These notes report only estimates from a machine-learned model of what the named methods would give, not calculations or measurements. Some random noise has been added.

For the Bᵢ-Mn_Zn associate in zinc selenide, the pairing energy (neutral pair from neutral constituents, isolated defects minus complex) at the ML-predicted DFT-HSE06 level of theory is 2.2 eV.
At the ML-predicted r2SCAN+rVV10 level, the film-substrate work of separation (including relaxation, with the impurity remaining on the surface where it is more stable) for the Be(0001)/Ti-ended aluminium diboride-structured TiB₂(0001) interface with Cl at a coverage of 1/4 ML (remark: this method has passed no lab check, and failed one on pairs that react) is 0.3 J/m².
The table lists the ML-predicted DFT-r2SCAN relaxed work of separation (cost per unit area of detaching the film, with the impurity on the more favourable face) for a film of Sn(100) on zircon-structured ZrSiO₄(100) with S at a coverage of 0.38 ML at the interface (remark: not checked against measurements) as 0.3 J/m².
System: an interface holding 11.2 B atoms per square nanometre between Mo(110) and rock salt-structured ZrC(110) (remark: this method has passed no lab check, and failed one on pairs that react); functional: ML-predicted r2SCAN+rVV10; relaxed interfacial work of separation: 4.6 J/m².
For B on Ge's site next to interstitial Ta in diamond-cubic Ge (Fd-3m), ML-predicted DFT-HSE06 gives the binding energy (positive if they attract) (between neutral defects) as 1.4 eV.
In ML-predicted DFT-HSE06, the binding energy (positive if they attract) (between neutral defects) associated with a complex of a Cr-on-Ge substitution and a Se-on-Ge substitution (Cr_Ge–Se_Ge) in zincblende Si0.5Ge0.5 (alloy with ordered site occupancy) is 1.34 eV.
The value we adopt for the ML-predicted r2SCAN+rVV10 relaxed interfacial work of separation of Al₃Sc(111) on Sn-ended 211 MAX-structured Zr₂SnC(0001) with 1/2 ML of B where the two meet (remark: this method has passed no lab check, and failed one on pairs that react) is about 1.54 J/m².
ML-predicted DFT-HSE06 association energy (energy released on pairing) for neutral defects for the iron–tantalum complex (Fe_i–Ta_i) in diamond cubic Si: about 1.47 eV.
The binding energy (positive if they attract) (between neutral defects) for Ge-site C neighboring Si-site Co in zinc-blende SiGe (ordered alloy), according to ML-predicted DFT-HSE06, is 0.6 eV.
Note that the ML-predicted DFT-r2SCAN segregation energy for one F atom in an interstitial position at the buried interface of Pt₂Si-covered SiGe(110) (remark: an idealized interface) is -0.2 eV.
In this work, the interstitial binding energy (relative to the existing neutral cluster and a distant neutral interstitial, positive if bound) for F at an interstitial site bound to the Te3V complex in diamond-cubic Ge at the ML-predicted DFT-HSE06 level is 1.78 eV.
Q: What is the ML-predicted DFT-r2SCAN interfacial segregation energy for Se substituting for Si at an interface site in the IrO₂/Si(001) stack (remark: an idealized interface)? A: about -2.78 eV.
Entry for As on W's site next to interstitial O in 2H-WSe2 (P63/mmc): ML-predicted DFT-HSE06 E_bind for neutral pair from neutral constituents (positive means attraction) = 0.6 eV.
The entry for N on Ge's site next to Sb on Si's site in zinc-blende SiGe (F-43m, an ordered alloy) records the ML-predicted DFT-HSE06 binding energy (positive if bound) for neutral pair from neutral constituents as 1.49 eV.
Entry for Mo(110) bonded to HfO₂(101) (tetragonal zirconia type) with Al impurities at 5.9e14 cm⁻² in between (remark: not checked against measurements): ML-predicted DFT-r2SCAN separation energy per unit area (after relaxation, impurity kept on the side that minimizes the energy) = 0.9 J/m².
For the Ag-Ti pair (Ag_i–Ti_Ge) in Ge, the association energy (neutral defects, isolated defects minus complex) at the ML-predicted DFT-HSE06 level of theory is 1.6 eV.
